At the ML-HSE06 level, HfInNaF6 [P-31c, trigonal] shows a linear birefringence of 0.010.

According to ML-r2SCAN, cubic perovskite rubidium strontium fluoride has a linear birefringence of 0.000.

According to ML-HSE06, Cd3Zn3Mg2Ca2O10 [C2/m, monoclinic] has a linear birefringence of 0.025.

According to ML-HSE06, Na2Sr2O6 [I213, cubic] has a linear birefringence of 0.022.

According to ML-HSE06, FeSb3As6O24 [R3, rhombohedral] has a linear birefringence of 0.017.

According to ML-HSE06, CuGdKO3 [P21/m, monoclinic] has a linear birefringence of 0.424.

At the ML-r2SCAN level, BiAgO2 [P-3, trigonal] shows a linear birefringence of 0.105.

According to ML-r2SCANh, of the electrons alone, at long wavelengths, SnMg3Sb2N6 [Cc, monoclinic] has a linear birefringence of 0.203.

At the ML-r2SCAN and r2SCAN+rVV10 level, La2TeS2 [P-3m1, trigonal] shows a linear birefringence of 0.019.

At the ML-r2SCAN+U and HSE06 level, MoLaO4 [P4/nbm, tetragonal] shows a linear birefringence of 0.048.

At the ML-PBEsol+U, on the structure from r2SCAN+rVV10, of the electrons alone, at long wavelengths level, Cs2GeSnS4 [Fddd, orthorhombic] shows a linear birefringence of 0.293.

According to ML-r2SCAN, of the electrons alone, at long wavelengths, W3Hf4Cr3Na2O24 [P1, triclinic] has a linear birefringence of 0.208.